Estimates for ideal, clean interfaces

- R32 Ni3S2(10-11) on F-43m TiPtGe(100): ML-predicted r²SCAN+rVV10 (remark: this method failed a lab check: work of separation) work of separation 2.28 J/m^2
- Ca(111) on YB6(111) (calcium hexaboride structure): ML-predicted r²SCAN+rVV10 (remark: this method has passed no lab check, and failed one on pairs that react) work of separation 1.7 J/m^2
- NbSb2 (10-1) (C2/m) on top of FeSe2 (001) (Pnnm): ML-predicted r²SCAN+rVV10 (remark: this method failed a lab check: work of separation) work of separation 0.96 J/m^2
- CuAu (001) (P4/mmm) on top of SrAs (10-10) (P-62m): ML-predicted r²SCAN+rVV10 (remark: this method failed a lab check: work of separation) work of separation 1.92 J/m^2
- Ti5Te4 (110) (I4/m) on top of GeSb2Te4 (0001) (R-3m): ML-predicted r²SCAN+rVV10 (remark: this method failed a lab check: work of separation) work of separation 0.37 J/m^2
- P63/mmc AuSn(10-10) on Pmc21 AlInN2(110) [wurtzite (10-10)]: ML-predicted r²SCAN+rVV10 (remark: this method failed a lab check: work of separation) work of separation 1.61 J/m^2
- CuSe2 (101) (Pnnm) on top of Rb2CaH4 (001) (I4/mmm): ML-predicted r²SCAN+rVV10 (remark: this method failed a lab check: work of separation) work of separation 0.33 J/m^2
- YB12 (111) (Fm-3m) on top of Hf (0001) (P63/mmc): ML-predicted r²SCAN+rVV10 work of separation 7.88 J/m^2
- P63/mmc Ta2AlC(0001) on Im-3m Li(100): ML-predicted r²SCAN+rVV10 work of separation 2.41 J/m^2
- Zr5Al3C (10-11) (P63/mcm) on top of TiTe2 (0001) (P-3m1): ML-predicted r²SCAN+rVV10 work of separation 1.46 J/m^2
- SrCaSi (100) (Pnma) on top of CaCO3 (0001) (R-3c): ML-predicted r²SCAN+rVV10 work of separation 0.79 J/m^2
- MgAu (110) (Pm-3m) on top of NbP (103) (I41md): ML-predicted r²SCAN+rVV10 work of separation 1.76 J/m^2